Rough figures, taken from calculations and perturbed at random

4H-SiC, C atom at an interstitial site beside a C_Si substitution by approximate HSE06 → +2/+1 charge-state transition energy above the VBM 1.16 eV
cubic BN, vacant nitrogen site next to a hydrogen interstitial by approximate HSE06 (remark: the atom fills the vacancy; v_N–H_i can rearrange into a lower defect) → ε(+2/+1) − E_V 2.97 eV
wurtzite GaN, empty Ga lattice site immediately neighbouring an interstitial F atom by approximate HSE06 (remark: v_Ga–F_i(-4) may not be converged; v_Ga–F_i can rearrange into a lower defect) → transition level above valence band (-2/-4) 2.37 eV
alpha-Al2O3, La-on-Al substitution in the first coordination shell of a single Ge atom replacing Al by approximate HSE06 → +1/-1 level, VBM-referenced 5.62 eV
β-Ga2O3, C occupying one O site directly beside In substituting for Ga by approximate HSE06 (remark: the host may rearrange around C_O–In_Ga(+2)) → location of ε(+2/0) above the valence band edge 2.61 eV
orthorhombic Si2N2O, vacant N site next to B occupying one Si site by approximate HSE06 (remark: B_Si–v_N can rearrange into a lower defect) → transition level above valence band (0/-2) 5.04 eV
monoclinic HfO2, extra N atom between lattice sites and the Sn-on-Hf substitution side by side by approximate HSE06 → +2/+1 level, VBM-referenced 1.79 eV
wurtzite ZnO, complex of nitrogen at an oxygen site and a H_i interstitial by approximate HSE06 (remark: N_O–H_i(+4) may not be converged) → transition level above valence band (+4/+1) -0.24 eV
rhombohedral LaAlO3, nearest-neighbor pair of a missing O atom and N at an O site by approximate HSE06 → transition level above valence band (+2/+1) 1.95 eV
wurtzite AlN, complex of O replacing a N atom and a N atom at an interstitial site by approximate HSE06 (remark: O_N–N_i(+2) is lower with its parts further apart; the host may rearrange around O_N–N_i(+2); the host may rearrange around O_N–N_i(+1)) → thermodynamic +2/+1 level above the valence band 1.16 eV
rutile SnO2, In_Sn-N_O pair by approximate HSE06 (remark: at or just beyond a band edge in HSE06) → ε(-1/-2) − E_V 3.48 eV
rutile GeO2, vacancy of O next to interstitial H by approximate HSE06 (remark: the atom fills the vacancy; at or just beyond a band edge in HSE06) → ε(+1/-1) above the valence band maximum 4.27 eV